A fitted model's guesses for known or invented materials (not calculations):

compound & space group & theory & result \\
\hline
As14H12S6 & C2/c & ML-r²SCAN+rVV10 shifted to the HSE06 gap & birefringence Δn at 589 nm 0.30 \\
Ge2Mo2Y & I4/mmm & ML-r2SCAN & F_vib(298 K) -15 meV atom⁻¹ \\